According to ML-r²SCAN+D4, CdF₆MgZn (P4₂nm) has a shear modulus of elasticity of 32.4 GPa.